Estimated by a model fitted to DFT

Crystal, Theory, Ideal work of separation (W_sep) [J m⁻²]
Mn3Ga(001) [I4/mmm] on a Zn(0001) [P63/mmc] substrate, ML-r2SCAN+rVV10, 2.7